| formula | space group | functional | remark | result |
|---|---|---|---|---|
| orthorhombic ZrGe2(010)/cubic BeS(110) interface | - | ML-r2SCAN+rVV10 | this method failed a lab check | work of interfacial separation 1.10 J m⁻² |
| Ge/In0.625Al0.375As0.875P0.125 (substrate: GaAs(001)) | - | ML-HSE06 + spin-orbit coupling | this method failed a lab check | Ev(Ge) - Ev(In0.625Al0.375As0.875P0.125) 0.61 eV |
| RhRe2Fe | F-43m | ML-DFT (r2SCAN) | - | incompressibility 293 GPa |
| CaGe7Rh3 | R-3c, #167 | ML-DFT (r2SCAN) | - | plasma frequency 2.51 eV |
| As4Cd2GeSn | P-1, #2 | ML-r2SCAN+rVV10 | without LO-TO splitting | highest-frequency Γ mode without LO–TO splitting 269 cm⁻¹ |
| a-Se0.63Sb0.37 | - | ML-r2SCAN with HSE06's shift | a learned potential made the glass; this method failed a lab check | estimated Tauc bandgap Eg 1.35 eV |
| CoO6Ta2(111) surface | P4_2/mnm, #136 | ML-DFT (r2SCAN) | - | surface energy σ 1.27 J m⁻² |
| amorphous zirconium strontium lutetium oxynitride (Zr0.85Sr0.1Lu0.05O1.364N0.341) | - | ML-r2SCAN with HSE06's shift | a learned potential made the glass; this method failed a lab check | estimated Tauc bandgap Eg 3.66 eV |